ML estimates for materials that may not exist (not calculations).

amorphous ZrSeS (atomic ratio Zr:Se:S = 34:32:34) was studied in ML-r2SCAN+rVV10 (remark: a learned potential made the glass), where its mass density ρm equals 4.69 g/cc.
amorphous Si40Al35Y25 oxynitride with 36% N was studied in ML-r2SCAN+rVV10 (remark: a learned potential made the glass), where its mass density ρm equals 3.60 g/cc.
amorphous CaTiLa (atomic ratio Ca:Ti:La = 52:37:11) was studied in ML-r2SCAN meta-GGA (remark: a learned potential made the glass), where its mass density ρm equals 2.70 g/cc.
Within ML-r2SCAN+rVV10, amorphous Zr–Zn–Ca–O–N (26.7 at.% Zr, 14.2 at.% Zn, 2.2 at.% Ca, 31.3 at.% O and 25.6 at.% N) (remark: a learned potential made the glass) is found to have a mass density ρm of 5.43 g/cc.
amorphous Bi–B–Al–O–N (37.4 at.% Bi, 7.5 at.% B, 1.9 at.% Al, 19.1 at.% O and 34 at.% N) was studied in ML-r2SCAN+rVV10 (remark: a learned potential made the glass), where its mass density ρm equals 7.34 g/cc.
Within ML-r2SCAN+rVV10, amorphous Ti–Zn–Nb–O (15.4 at.% Ti, 14 at.% Zn, 7.4 at.% Nb and 63.2 at.% O) (remark: a learned potential made the glass) is found to have a mass density ρm of 4.68 g/cc.
Within ML-r2SCAN+rVV10, amorphous Nb–Ge–O (24.8 at.% Nb, 4.4 at.% Ge and 70.8 at.% O) (remark: a learned potential made the glass) is found to have a mass density ρm of 4.06 g/cc.
Within ML-r2SCAN meta-GGA, amorphous CoHfZr (atomic ratio Co:Hf:Zr = 75:17:8) (remark: a learned potential made the glass) is found to have a mass density ρm of 10.19 g/cc.
amorphous Si–Sr–O (29.6 at.% Si, 5.6 at.% Sr and 64.8 at.% O) was studied in ML-r2SCAN+rVV10 (remark: a learned potential made the glass), where its mass density ρm equals 2.65 g/cc.
amorphous MoAlB (atomic ratio Mo:Al:B = 52:4:44) was studied in ML-r2SCAN meta-GGA (remark: a learned potential made the glass), where its mass density ρm equals 8.08 g/cc.
amorphous GeSiTe (atomic ratio Ge:Si:Te = 15:13:72) was studied in ML-r2SCAN+rVV10 (remark: a learned potential made the glass), where its mass density ρm equals 5.02 g/cc.
amorphous Si23S45Se19Te13 was studied in ML-r2SCAN+rVV10 (remark: a learned potential made the glass), where its mass density ρm equals 2.92 g/cc.
Within ML-r2SCAN meta-GGA, amorphous Ga77Ti10Hf13 (remark: a learned potential made the glass) is found to have a mass density ρm of 7.71 g/cc.
Within ML-r2SCAN+rVV10, amorphous Ti–Zr–O–N (22.7 at.% Ti, 16.5 at.% Zr, 25.5 at.% O and 35.3 at.% N) (remark: a learned potential made the glass) is found to have a mass density ρm of 4.88 g/cc.
Within ML-r2SCAN+rVV10, amorphous Ge59Ti29Sr12 oxide (remark: a learned potential made the glass) is found to have a mass density ρm of 4.05 g/cc.
amorphous Si25Ag34Te41 was studied in ML-r2SCAN+rVV10 (remark: a learned potential made the glass), where its mass density ρm equals 6.13 g/cc.
amorphous S81Y19 oxide was studied in ML-r2SCAN+rVV10 (remark: a learned potential made the glass), where its mass density ρm equals 3.17 g/cc.
amorphous GeSbTe (atomic ratio Ge:Sb:Te = 49:25:26) was studied in ML-r2SCAN+rVV10 (remark: a learned potential made the glass), where its mass density ρm equals 5.64 g/cc.
Within ML-r2SCAN+rVV10, amorphous Zn66Y34 oxynitride with 33% N (remark: a learned potential made the glass) is found to have a mass density ρm of 5.37 g/cc.
amorphous NiWAl (atomic ratio Ni:W:Al = 55:28:17) was studied in ML-r2SCAN meta-GGA (remark: a learned potential made the glass), where its mass density ρm equals 11.69 g/cc.
amorphous Lu–La–B–O–N (28.8 at.% Lu, 8.1 at.% La, 3.7 at.% B, 56.4 at.% O and 3 at.% N) was studied in ML-r2SCAN+rVV10 (remark: a learned potential made the glass), where its mass density ρm equals 8.22 g/cc.
Within ML-r2SCAN+rVV10, amorphous Si86Al14 oxynitride with 58% N (remark: a learned potential made the glass) is found to have a mass density ρm of 2.86 g/cc.
Within ML-r2SCAN+rVV10, amorphous Ti–Zn–O (28.8 at.% Ti, 6.8 at.% Zn and 64.4 at.% O) (remark: a learned potential made the glass) is found to have a mass density ρm of 4.18 g/cc.
Within ML-r2SCAN+rVV10, amorphous Si–Zr–O–N (37.9 at.% Si, 2.4 at.% Zr, 17.9 at.% O and 41.8 at.% N) (remark: a learned potential made the glass) is found to have a mass density ρm of 3.08 g/cc.